# A fitted model's guesses for materials that may not exist (not calculations)

Formula, Symmetry, Theory, Rigidity modulus [GPa]
sodium carbide (Na2C2), #142, ML-PBEsol, 15
Ac3Fe2Ge6, P-4m2, ML-r2SCAN, 41
CsPbPO4, #62, ML-r2SCAN, 13
Hf31VBi32, #221, ML-r2SCAN, 37
Zn17In2, #166, ML-r2SCAN, 28
Ge2P2S7, #5, ML-r2SCAN, 8
Sn2Co2GeTe, #115, ML-r2SCAN, 47
PtCo2Zn, #225, ML-r2SCAN, 64
fergusonite holmium niobate, -, ML-r2SCAN, 68
Sr3Cr(BO3)3, #148, ML-r2SCAN+U, 56
PtUSe3, #62, ML-r2SCAN, 27
Ca3Pr2Y6Mg4Rh9, P4/mmm, ML-r2SCAN, 30